Estimated by a model fitted to DFT

At the estimated hybrid DFT (HSE06) level, a defect pair of a tin dopant on a hafnium site and a lithium dopant on a hafnium site in monoclinic hafnia shows an E_bind ((Li_Hf–Sn_Hf)[0] from Li_Hf[0] + Sn_Hf[0], energy cost of separating the pair) of 0.25 eV.